Surrogate-model predictions for known or invented materials

At the ML-HSE06 with spin–orbit coupling level, the junction between CdTe and HgxCd1−xTe (x = 0.125) on a (001) CdTe substrate (remark: this method failed a lab check) shows a hole barrier from the first layer into the second of -0.07 eV.
According to ML-HSE06 with spin–orbit coupling, the junction between Al0.1875Ga0.8125As0.4375P0.5625 and InxAl1−xP (x = 0.5625) on a (001) GaAs substrate (remark: this method failed a lab check) has a hole barrier from the first layer into the second of 0.43 eV.
According to ML-HSE06 with spin–orbit coupling, the junction between Si1−xGex (x = 0.71875) and Si1−xGex (x = 0.09375) on a (001) Ge substrate (remark: this method failed a lab check) has a hole barrier from the first layer into the second of 0.30 eV.
At the ML-HSE06 with spin–orbit coupling level, the junction between ZnSe1−xTex (x = 0.875) and Si1−xGex (x = 0.125) on a (001) GaP substrate (remark: this method failed a lab check) shows a hole barrier from the first layer into the second of 0.52 eV.
According to ML-HSE06 with spin–orbit coupling, the junction between AlAs and AlAs1−xPx (x = 0.1875) on a (110) AlP substrate (remark: this method failed a lab check) has a hole barrier from the first layer into the second of 0.13 eV.
At the ML-HSE06 with spin–orbit coupling level, the junction between InxGa1−xSb (x = 0.1875) and InxAl1−xAs (x = 0.8125) on a (001) GaSb substrate (remark: this method failed a lab check) shows a hole barrier from the first layer into the second of 0.69 eV.
At the ML-HSE06 with spin–orbit coupling level, In0.4375Al0.5625As0.25P0.75/Al0.125Ga0.875As0.125P0.875 on GaAs(001) (remark: this method failed a lab check) shows a hole barrier from the first layer into the second of -0.31 eV.
According to ML-HSE06 with spin–orbit coupling, the junction between AlAs1−xPx (x = 0.1875) and In0.0625Al0.9375As0.5P0.5 on a (001) GaP substrate (remark: this method failed a lab check) has a hole barrier from the first layer into the second of 0.13 eV.